1. MgBi2SiO6 [R3]: ML-DFT-r2SCAN mn* parallel to the (001) plane 0.6 m_e
2. Ga3Si2Sn8P6Au3Se6 [P3m1]: ML-r²SCAN+rVV10 mn* parallel to the (001) plane 0.21 m_e